Machine-learning estimates, not calculations

{"formula": "zinc blende ZnS", "sg": "#216", "case": "migration of the Br interstitial, -1 charge state", "xc": "estimated hybrid DFT (HSE06)", "migration barrier [eV]": 0.72}
{"formula": "monoclinic ZrO2", "sg": "#14", "case": "migration of the Re interstitial, +2 charge state", "xc": "ML-DFT (r2SCAN)", "migration barrier [eV]": 3.09}
{"formula": "bixbyite In2O3", "sg": "#206", "case": "migration of the H interstitial, +1 charge state", "xc": "ML-DFT (r2SCAN)", "migration barrier [eV]": 0.77}
{"formula": "rhombohedral LiTaO3", "sg": "#161", "case": "O-vacancy-assisted migration of O-site As, -1 charge state", "xc": "ML-predicted hybrid DFT (HSE06)", "migration barrier [eV]": 3.54}
{"formula": "tetragonal SnO", "sg": "#129", "case": "migration of the In interstitial, +3 charge state", "xc": "ML-estimated DFT (r2SCAN)", "migration barrier [eV]": 0.75}
{"formula": "orthorhombic NiSi", "sg": "#62", "case": "Si-vacancy-assisted migration of Si-site I", "xc": "estimated DFT (r2SCAN)", "migration barrier [eV]": 1.84}
{"formula": "rhombohedral YOF", "sg": "#166", "case": "migration of the Hf interstitial, +2 charge state", "xc": "ML-predicted hybrid DFT (HSE06)", "migration barrier [eV]": 2.15}
{"formula": "hexagonal La2O3", "sg": "#164", "case": "La-vacancy-assisted migration of La-site As, -1 charge state", "xc": "ML-DFT (r2SCAN)", "migration barrier [eV]": 2.33}
{"formula": "BAs", "sg": "F-43m", "case": "Mo migration by the interstitial mechanism, zinc-blende, charge +1", "xc": "ML-DFT (r2SCAN)", "migration barrier [eV]": 2.36}
{"formula": "fluorite-type CaF2", "sg": "#225", "case": "migration of the Au interstitial, -1 charge state", "xc": "ML-DFT (r2SCAN)", "migration barrier [eV]": 1.19}
{"formula": "GaAs", "case": "As-vacancy-assisted migration of As-site C, neutral", "xc": "surrogate hybrid DFT (HSE06)", "migration barrier [eV]": 2.48}
{"formula": "θ-Al2O3", "sg": "#12", "case": "migration of the Ru interstitial, +2 charge state", "xc": "ML-hybrid DFT (HSE06)", "migration barrier [eV]": 1.3}